Calculated results with some random noise added

4H-SiC (P63mc), one Al atom in place of a host Si atom directly beside a single C vacancy
functional: approximate HSE06
+1/0 level relative to the VBM: 2.23 eV

m-HfO2, Ca on Hf's site next to N on O's site
functional: approximate HSE06
+2/+1 charge-state transition energy above the VBM: 1.72 eV

diamond, Be in place of one C atom paired with Mg on the C site
functional: approximate HSE06
transition level above valence band (-1/-2): 3.2 eV

2H-AlN, complex of beryllium substituting for aluminum and sulfur replacing a nitrogen atom
functional: approximate HSE06
remark: at or just beyond a band edge in HSE06
0/-1 thermodynamic level (from VBM): 5.86 eV

wurtzite GaN, B_Ga-Fe_Ga complex
functional: approximate HSE06
transition level above valence band (+1/0): 0.28 eV

diamond cubic Si (Fd-3m), S on Si's site next to Zn on Si's site
functional: approximate HSE06
remark: at or just beyond a band edge in HSE06
transition level above valence band (0/-1): 1.05 eV

alpha-SnO, 1NN complex of a single Ga atom replacing Sn with the Ga-on-Sn substitution
functional: approximate HSE06
energy of the 0/-2 transition above the valence band top: 0.2 eV

rock-salt MgO, Al_Mg-Ti_Mg complex
functional: approximate HSE06
ε(+2/+1) above the valence band maximum: 4.51 eV

α-quartz SiO2, single Li interstitial and a single Si vacancy side by side
functional: approximate HSE06
remark: the host may rearrange around v_Si–Li_i(+1); the host may rearrange around v_Si–Li_i(0)
transition level above valence band (+1/0): 1.81 eV

β-Ga2O3, Be on Ga's site next to Ca on Ga's site
functional: approximate HSE06
remark: the host may rearrange around Be_Ga–Ca_Ga(+1)
transition level for +1/0 relative to the VBM: 0.98 eV

baddeleyite (ZrO2), substitutional Al on the Zr sublattice next to a H atom at an interstitial site
functional: approximate HSE06
transition level above valence band (0/-2): 4.35 eV

hexagonal La2O3 (P-3m1), C substituting for La
functional: approximate HSE06
remark: C_La(-3) can rearrange into a lower defect; C_La can rearrange into a lower defect; the host may rearrange around C_La(-4); the host may rearrange around C_La(-3)
transition level above valence band (-3/-4): 4.01 eV

HfZrO4 (Pc), 1NN complex of one H atom in an interstitial position with a single Y atom replacing Hf, an ordered alloy
functional: approximate HSE06
E(0/-2) − E_VBM: 3.9 eV

2H-MoS2 (P63/mmc), first-neighbour pair formed by F at a site normally held by S and a single F atom replacing S
functional: approximate HSE06
position of the 0/-1 level above the VBM: 1.18 eV